Estimated by a model fitted to DFT

When a film of Al (111) on IrSi (011) is calculated with ML-estimated r²SCAN+rVV10 (remark: this method has passed no lab check, and failed one on pairs that react), the work of separation is 2.6 J/m². We ran ML-estimated r²SCAN+rVV10 on R-3m KSmS2(0001) on Fm-3m HfO2(111) and found that its work of separation is 0.26 J/m².